Ni on Al's site in Ca2Al2O5 [Ima2] (in the growth that favours it most) was studied in ML-r2SCAN with HSE06 band edges (remark: further charges may be stable), where its formation energy with Fermi level in mid gap equals -0.4 eV.

Within ML-r2SCAN with HSE06 band edges, an interstitial hydrogen atom (Hᵢ) in ScAl₃C₃ [P6₃/mmc, #194] (in the growth environment that most promotes this defect) (remark: further charges may be stable) is found to have a formation energy with Fermi level in mid gap of 1.0 eV.